Surrogate-model predictions for real and hypothetical materials

a-SiAlOx (Si:Al = 63:37) was studied in ML-DFT (r2SCAN) (remark: a learned potential made the glass), where its estimated gap with tail states equals 4.72 eV.

amorphous TiO2-doped SiO2 (13 mol% TiO2) was studied in ML-hybrid DFT (HSE06) (remark: a learned potential made the glass), where its estimated gap with tail states equals 5.35 eV.

Within ML-hybrid DFT (HSE06), a-Si-Sr-Ti-O-N (cation ratio Si:Sr:Ti = 71:23:6, N/(N+O) = 0.3) (remark: a learned potential made the glass) is found to have an estimated gap with tail states of 3.52 eV.

Within ML-r2SCAN+D3, a-Si–Te (51 at.% Si and 49 at.% Te) (remark: a learned potential made the glass) is found to have an estimated gap without tail states of 1.31 eV.

a-La-Si-O-N (cation ratio La:Si = 64:36, N/(N+O) = 0.11) was studied in ML-DFT (r2SCAN) (remark: a learned potential made the glass), where its estimated gap with tail states equals 3.60 eV.

a-MgSiOx (Mg:Si = 56:44) was studied in ML-DFT (r2SCAN) (remark: a learned potential made the glass), where its estimated gap with tail states equals 4.21 eV.

Within ML-hybrid DFT (HSE06), a-Si–As–Te (8 at.% Si, 54 at.% As and 38 at.% Te) (remark: a learned potential made the glass) is found to have an estimated gap without tail states of 1.50 eV.

amorphous S86Mn14 oxynitride with 37% N was studied in ML-hybrid DFT (HSE06) (remark: a learned potential made the glass), where its estimated gap with tail states equals 3.51 eV.

amorphous Si69Al31 oxynitride with 23% N was studied in ML-DFT (r2SCAN) (remark: a learned potential made the glass), where its estimated gap with tail states equals 3.87 eV.

Within ML-DFT (r2SCAN), a-MgAlGeOx (Mg:Al:Ge = 41:30:29) (remark: a learned potential made the glass) is found to have an estimated gap with tail states of 3.63 eV.

a-Si-Y-Al-O-N (cation ratio Si:Y:Al = 44:30:26, N/(N+O) = 0.31) was studied in ML-hybrid DFT (HSE06) (remark: a learned potential made the glass), where its estimated gap with tail states equals 4.41 eV.

a-Si–Sb–Te–Se (11 at.% Si, 15 at.% Sb, 27 at.% Te and 47 at.% Se) was studied in ML-r2SCAN+D3 (remark: a learned potential made the glass), where its estimated gap without tail states equals 1.33 eV.